{"compound": "Ca2ZnBi2", "space_group": "Cmc21", "system": "Co replacing Zn (Co(Zn))", "method": "ML-r2SCAN+rVV10 with HSE06 band edges", "remark": "further charges may be stable", "acceptor level (0/−1) below E_c [eV]": 0.21}
{"compound": "SrLaPTe", "space_group": "R3m", "method": "ML-DFT-HSE06", "double refraction": 0.128}
{"compound": "NaGd2CuSe4", "space_group": "Cm", "method": "ML-r2SCAN+rVV10", "largest sphere-integrated spin magnetic moment [Bohr magnetons]": 7.05}
{"compound": "Ca2PdGa2", "space_group": "C2/m", "method": "ML-DFT-r2SCAN", "Debye sound velocity v_D [km/s]": 2.33}
{"compound": "Ta5Hf2Ni6", "space_group": "R-3m", "method": "ML-DFT-r2SCAN", "lightness (L*)": 79.8}
{"compound": "Ba3SrGa", "space_group": "C2/m", "method": "ML-DFT-r2SCAN", "interband ε_2 at 5 eV": 2.26}
{"compound": "CsRb3Sr6Bi6", "space_group": "P63/mcm", "method": "ML-r2SCAN+rVV10", "net spin moment [μ_B/atom]": 0.000}
{"compound": "CaNi4As2", "space_group": "P42/nmc", "method": "ML-DFT-r2SCAN", "interband ε_2 at 2 eV": 13.3}
{"compound": "Hf4Mg3Cu", "space_group": "P4/mmm", "method": "ML-DFT-r2SCAN", "450 nm reflectance [%]": 54.1}
{"compound": "BaMo16O42(P2O7)2", "space_group": "C2/m", "method": "ML-r2SCAN+U", "interband ε_2 at 0.5 eV": 6.9}
{"compound": "Li2Ga2TeS3", "space_group": "C2", "method": "ML-r2SCAN shifted to the HSE06 gap", "refractive index at 589 nm": 2.40}
{"compound": "C27H28BiI2PPd", "space_group": "P1", "method": "ML-DFT-HSE06", "estimated minimum vertical band gap in the presence of SOC [eV]": 2.91}